Li3Cu4 in Fmmm, #69 / ML-PBEsol / predicted energy band gap 0.00 eV
Ca12Nb2Ge5O8 in Pnma, #62 / ML-r2SCAN / hole eff. mass 0.65 m_e
HgZnSe2 in Pmn21, #31, (100) surface plane, from the bulk band edges / ML-HSE06 / VBM depth below vacuum 5.79 eV
BaNb4O6 in P4/mmm / ML-r2SCAN (remark: without LO-TO splitting) / highest phonon wavenumber at q = 0 (without LO–TO splitting) 621 1/cm
Cmcm tantalum monoboride (001)/R-3 bismuth triiodide (01-12) junction / ML-r2SCAN+rVV10 (remark: this method failed a lab check) / ideal work of separation 1.46 J/m²
1L gallium selenide in contact with vanadium(100) / ML-r2SCAN+rVV10 / unrelaxed separation energy per unit area 5.44 J/m²
amorphous lanthanum bismuth oxide (Bi/(La+Bi) = 0.12) / ML-r2SCAN with HSE06's shift (remark: a learned potential made the glass; this method failed a lab check) / predicted optical band gap (Tauc) 3.72 eV
junction between Ba0.5Sr0.5Hf0.25Ge0.75O3 and Pb0.5Ca0.5ZrO3, (001) orientation, at the in-plane lattice constant of NdScO3 / an ML model of a dielectric-dependent hybrid with spin–orbit coupling (remark: this method failed a lab check) / valence-band edge of the first layer above that of the second layer -1.17 eV
1L germanium monosulfide in contact with titanium nitride (110) / ML-r2SCAN+rVV10 / unrelaxed separation energy per unit area 3.38 J/m²
Mn3Si2B2 in P-6m2, #187 / ML-r2SCAN / E_f -0.23 eV atom⁻¹
TlMnBr3 in Pnma, #62 / ML-r2SCAN+rVV10 / incompressibility 28.9 GPa
ZrIn4NiO9 in P-62m, #189, at 300 K / ML-r2SCAN / lattice thermal conductivity without isotope scattering 8.3 W/(m K)
amorphous Si0.8Dy0.2O1.38N0.35–gallium nitride interface / ML-r2SCAN with hybrid band edges (remark: a learned potential made the glass; this method failed a lab check; 4f levels left out) / conduction-band edge of the insulator above that of the semiconductor 3.10 eV
P21/c La2Si2O7(011) on I-42d MgGeP2(101), fit 2 / ML-r2SCAN+rVV10 with HSE06 band edges / valence-band edge of the film above that of the substrate -2.64 eV
bilayer PtGa2S2O6F6 / ML-r2SCAN+rVV10 (remark: this method failed a lab check) / W_sep 0.343 J/m²
Cu22BeAl4 in F-43m, #216, (210) surface plane / an ML model of the study of adsorption in HSE06+D4 (starting from r2SCAN's structures) / HSE06+D4 adsorption energy of fluorine -1.48 eV